# Values estimated by a neural network

When Dy2RhAs2 (P4/mbm, No. 127) is calculated with ML-DFT (r2SCAN), the ε″(633 nm) is 13.3.

When Ta2Ru5Ge (Pbam, No. 55) is calculated with ML-DFT (r2SCAN), the ε″(633 nm) is 23.0.